Approximate values from a learned model for known or invented materials (not calculations)

With an ML model of the study of adsorption in HSE06+D4 (starting from r2SCAN's structures), we obtain for the (10-12) surface of NiTi2Te6 in P-3m1 an adsorption energy of H by HSE06+D4 of 0.1 eV.
With an ML model of the study of adsorption in HSE06 (starting from r2SCAN's structures), we obtain for the As2Cu6Sr(001) surface in P4/mmm an adsorption energy of O by HSE06 of 0.3 eV.
With an ML model of the study of adsorption in HSE06 (starting from r2SCAN's structures), we obtain for the (311) surface of Ta7AlGe16 in P222 an adsorption energy of H by HSE06 of -0.3 eV.
With ML-DFT (r2SCAN), we obtain for the (010) surface of Ga2RuPbS4O in Cmmm an adsorption energy of H by r2SCAN of 0.3 eV.
Calculations on the Ba9Ga2Hf4O17Sr3(001) surface in I4mm with ML-DFT (r2SCAN) yield an adsorption energy of CO by r2SCAN of -1.1 eV.
Calculations on the Ba15CoSi3Tl3Y(110) surface in I2_12_12_1 with ML-RPBE yield an adsorption energy of H by RPBE of -0.6 eV.
With ML-RPBE, we obtain for the Ni18PSb17(010) surface in Cm an adsorption energy of S by RPBE of -0.6 eV.
With ML-RPBE, we obtain for the La4OSn2(001) surface in I4/mmm an adsorption energy of O by RPBE of -1.3 eV.
With an ML model of the study of adsorption in HSE06 (starting from r2SCAN+rVV10's structures), we obtain for the (331) surface of CaAu4As in F-43m an adsorption energy of S by HSE06 of -1.1 eV.
With ML-DFT (r2SCAN), we obtain for the (10-12) surface of KLaCdCl6 in P-31c an adsorption energy of O by r2SCAN of 2.3 eV.
With an ML model of the study of adsorption in HSE06 (starting from r2SCAN's structures), we obtain for the CInTi3(010) surface in Cmcm an adsorption energy of H by HSE06 of -0.9 eV.
With ML-DFT (r2SCAN), we obtain for the (100) surface of SrCo4Si2 in P4/nmm an adsorption energy of F by r2SCAN of -2.4 eV.
With an ML model of the study of adsorption in HSE06+D4 (starting from r2SCAN's structures), we obtain for the (011) surface of Hf2CuN in Cmcm an adsorption energy of S by HSE06+D4 of -3.4 eV.
With ML-RPBE, we obtain for the Dy2GeMn3(01-12) surface in R-3m an adsorption energy of CO by RPBE of -2.0 eV.
With ML-DFT (r2SCAN), we obtain for the (001) surface of Rh3SiB4 in Pmmm an adsorption energy of F by r2SCAN of -1.1 eV.
With ML-RPBE, we obtain for the Al5Zn4Zr3(103) surface in Pmmm an adsorption energy of N by RPBE of -1.5 eV.
With ML-RPBE, we obtain for the (101) surface of CaNi9Si2 in I41/amd an adsorption energy of CO by RPBE of -2.0 eV.
Calculations on the (111) surface of Ni in Fm-3m with ML-RPBE yield an adsorption energy of H by RPBE of -0.4 eV.
Calculations on the C5Cs(001) surface in C2/m with ML-RPBE yield an adsorption energy of CH3 by RPBE of 1.0 eV.
Calculations on the (10-11) surface of Li2Ag2Ge in R-3m with ML-RPBE yield an adsorption energy of CH3 by RPBE of 1.0 eV.
With ML-DFT (r2SCAN), we obtain for the Co5LuP3(210) surface in Pnma an adsorption energy of N by r2SCAN of -0.5 eV.
With ML-RPBE, we obtain for the CaNi5V12Zn8(001) surface in I4/mmm an adsorption energy of S by RPBE of -1.8 eV.
Calculations on the (112) surface of Ba3ReN4H in I4/mcm with ML-RPBE yield an adsorption energy of OH by RPBE of -0.7 eV.
Calculations on the GaIn2Y2(20-1) surface in C2/m with an ML model of the study of adsorption in HSE06+D4 (starting from r2SCAN's structures) yield an adsorption energy of H by HSE06+D4 of -0.3 eV.